orthorhombic BCo7Ge9Y6 [Fmmm, #69]; ML-r²SCAN; mean sound speed: 3.6 km/s
orthorhombic CaCu3Fe16Zn4 [Cmcm, #63]; ML-r²SCAN; mean sound speed: 2.9 km/s
SrAg4Ge2 [Cmmm]; ML-r²SCAN; mean sound speed: 2.2 km/s
rhombohedral CoFe3V2 [R-3m, #166]; ML-r²SCAN; mean sound speed: 3.8 km/s
tetragonal AuCLa3 [I4/mcm, #140]; ML-r²SCAN; mean sound speed: 1.8 km/s
Mg3Lu4O9 [R3]; ML-r²SCAN; mean sound speed: 3.3 km/s
cubic CCd2Ta4 [Fd-3m, #227]; ML-r²SCAN; mean sound speed: 2.7 km/s
Ni2PdAu6 [P-3m1]; ML-r²SCAN; mean sound speed: 1.6 km/s
tetragonal Ni2YZn4 [P4_2/mnm, #136]; ML-r²SCAN; mean sound speed: 2.5 km/s
Sr3Fe9Si3Ge4 [C222]; ML-r²SCAN; mean sound speed: 3.2 km/s
orthorhombic CaGa2Mn4 [Cmmm, #65]; ML-r²SCAN; mean sound speed: 3.1 km/s
orthorhombic LaPtRh [Imma, #74]; ML-r²SCAN; mean sound speed: 2.3 km/s
Sr4Ga6O12(SO4) [I-43m]; ML-r²SCAN; mean sound speed: 2.8 km/s
monoclinic Al2Mn3P2 [C2/m, #12]; ML-r²SCAN; mean sound speed: 4.1 km/s
triclinic CaF8H2Zn [P-1, #2]; ML-r²SCAN; mean sound speed: 2.6 km/s
tetragonal Ag4CuLa5 [P4/mmm, #123]; ML-r²SCAN; mean sound speed: 1.8 km/s